Approximate values from a learned model for known or invented materials

With ML-r2SCAN with HSE06 band edges, we obtain for a F_O center in magnesium orthotellurate (R-3) (in the growth that favours it most) (remark: further charges may be stable) a formation energy with Fermi level in mid gap of 0.58 eV.
With ML-r2SCAN+rVV10 with HSE06 band edges, we obtain for a Bi_Se center in Na3BiSe3 (P2_13) (in the growth that favours it most) (remark: further charges may be stable) a formation energy with Fermi level in mid gap of 1.67 eV.
With ML-r2SCAN+rVV10 with HSE06 band edges, we obtain for a Se_Sb center in GeSiSb (R-3m) (in the growth that favours it most) (remark: further charges may be stable) a formation energy with Fermi level in mid gap of 1.11 eV.
Calculations on a H_i center in Zr2ON2 (C2/m) with an ML model of the study of a defect (r2SCAN, against HSE06's band edges) (remark: further charges may be stable) yield a defect's formation energy in mid-gap, under the growth that favours it of 0.49 eV.
Calculations on an In_Cd center in CdZn7Se8 (F-43m) (in the growth that favours it most) with ML-r2SCAN with HSE06 band edges (remark: further charges may be stable) yield a formation energy with Fermi level in mid gap of -0.27 eV.
Calculations on Ni on O's site in Bi2MoO6 (Aea2) with an ML model of the study of a defect (r2SCAN, against HSE06's band edges) (remark: further charges may be stable) yield a defect's formation energy in mid-gap, under the growth that favours it of 0.50 eV.
With ML-r2SCAN with HSE06 band edges, we obtain for Li on Zn's site in ZnAl2O4 (Fd-3m) (in the growth that favours it most) (remark: further charges may be stable) a formation energy with Fermi level in mid gap of 0.10 eV.
With ML-r2SCAN with HSE06 band edges, we obtain for a Hg_O center in Li6Ho(BO3)3 (P2_1/c) (in the growth that favours it most) (remark: further charges may be stable) a formation energy with Fermi level in mid gap of 3.45 eV.
Calculations on a H_i center in CuHg2InSe4 (Cm) with an ML model of the study of a defect (r2SCAN+rVV10, against HSE06's band edges) (remark: further charges may be stable) yield a defect's formation energy in mid-gap, under the growth that favours it of 0.94 eV.
Calculations on a N_Ge center in LiGe2N3 (Cmc2_1) (in the growth that favours it most) with ML-r2SCAN with HSE06 band edges (remark: further charges may be stable) yield a formation energy with Fermi level in mid gap of 7.45 eV.
Calculations on a Zn_Cd center in CdZn3O4 (P-43m) (in the growth that favours it most) with ML-r2SCAN+rVV10 with HSE06 band edges (remark: further charges may be stable) yield a formation energy with Fermi level in mid gap of -0.22 eV.
With ML-r2SCAN with HSE06 band edges, we obtain for a Ti_Se center in Na9Ge5Se9S2 (P1) (in the growth that favours it most) (remark: further charges may be stable) a formation energy with Fermi level in mid gap of 3.28 eV.
With ML-r2SCAN with HSE06 band edges, we obtain for a Sn_S center in argyrodite Ag8GeS6 (in the growth that favours it most) (remark: further charges may be stable) a formation energy with Fermi level in mid gap of 1.92 eV.
Calculations on an Al_Mg center in Mg4CdS5 (I-4m2) (in the growth that favours it most) with ML-r2SCAN with HSE06 band edges (remark: further charges may be stable) yield a formation energy with Fermi level in mid gap of -0.50 eV.
Calculations on O vacancy in Rb2O2 (P-62m) (in the growth that favours it most) with ML-r2SCAN+rVV10 with HSE06 band edges (remark: further charges may be stable) yield a formation energy with Fermi level in mid gap of 0.54 eV.
Calculations on a Zr_Se center in Sr3PbSe4 (I-43m) with an ML model of the study of a defect (r2SCAN+rVV10, against HSE06's band edges, with one trapped carrier's self-interaction removed) (remark: further charges may be stable) yield a defect's formation energy in mid-gap, under the growth that favours it of 4.01 eV.
Calculations on an In_Be center in SrBe2N2 (I4/mcm) (in the growth that favours it most) with ML-r2SCAN with HSE06 band edges (remark: further charges may be stable) yield a formation energy with Fermi level in mid gap of 2.25 eV.
With ML-r2SCAN with HSE06 band edges, we obtain for Nb vacancy in NbGaHgO5 (Amm2) (in the growth that favours it most) (remark: further charges may be stable) a formation energy with Fermi level in mid gap of 5.47 eV.
With an ML model of the study of a defect (r2SCAN, against HSE06's band edges, with one trapped carrier's self-interaction removed), we obtain for a Hf_Zn center in Zn2HfO4 (P4_322) (remark: further charges may be stable) a defect's formation energy in mid-gap, under the growth that favours it of -1.32 eV.
With ML-r2SCAN with HSE06 band edges, we obtain for a V_P center in Na2H2P2O6·6H2O (C2/c) (in the growth that favours it most) (remark: further charges may be stable) a formation energy with Fermi level in mid gap of 4.45 eV.
With ML-r2SCAN+rVV10 with HSE06 band edges, we obtain for an Ag_Hg center in MgHgCd2S4 (I-42m) (in the growth that favours it most) (remark: further charges may be stable) a formation energy with Fermi level in mid gap of 0.60 eV.
Calculations on an Al_Si center in Si4TeSe7 (P2) with an ML model of the study of a defect (r2SCAN, against HSE06's band edges, with one trapped carrier's self-interaction removed) (remark: further charges may be stable) yield a defect's formation energy in mid-gap, under the growth that favours it of 0.02 eV.
Calculations on a Li_i center in Li8TlPb2BiO12 (P2) (in the growth that favours it most) with ML-r2SCAN with HSE06 band edges (remark: further charges may be stable) yield a formation energy with Fermi level in mid gap of 0.25 eV.
With an ML model of the study of a defect (r2SCAN, against HSE06's band edges), we obtain for a N_Sn center in Ba3SnO4 (Pmn2_1) (remark: further charges may be stable) a defect's formation energy in mid-gap, under the growth that favours it of 3.11 eV.
Calculations on Te vacancy in Au2TeIn2O5 (Cm) (in the growth that favours it most) with ML-r2SCAN with HSE06 band edges (remark: further charges may be stable) yield a formation energy with Fermi level in mid gap of 3.49 eV.
With ML-r2SCAN with HSE06 band edges, we obtain for a K_Mn center in KMn4GaSe2 (P4/mmm) (in the growth that favours it most) (remark: further charges may be stable) a formation energy with Fermi level in mid gap of 2.02 eV.
Calculations on Co on Zn's site in Zn5Se4S (R3m) (in the growth that favours it most) with ML-r2SCAN with HSE06 band edges (remark: further charges may be stable) yield a formation energy with Fermi level in mid gap of 0.10 eV.
Calculations on Mg on La's site in La2O2Se (P-3m1) (in the growth that favours it most) with ML-r2SCAN with HSE06 band edges (remark: further charges may be stable) yield a formation energy with Fermi level in mid gap of 1.10 eV.
With an ML model of the study of a defect (r2SCAN, against HSE06's band edges), we obtain for a Li_i center in Cu2CdSnSeS3 (Cm) (remark: further charges may be stable) a defect's formation energy in mid-gap, under the growth that favours it of 0.72 eV.
Calculations on a H_i center in Ga4Sb3As (I-42m) with an ML model of the study of a defect (r2SCAN+rVV10, against HSE06's band edges) (remark: further charges may be stable) yield a defect's formation energy in mid-gap, under the growth that favours it of 1.99 eV.
With ML-r2SCAN with HSE06 band edges, we obtain for an Al_Ta center in MgAlTaO5 (C2/c) (in the growth that favours it most) (remark: further charges may be stable) a formation energy with Fermi level in mid gap of 1.36 eV.
Calculations on a Mg_La center in lanthanum gallium garnet (Ia-3d) with an ML model of the study of a defect (r2SCAN, against HSE06's band edges, with one trapped carrier's self-interaction removed) (remark: further charges may be stable) yield a defect's formation energy in mid-gap, under the growth that favours it of 1.68 eV.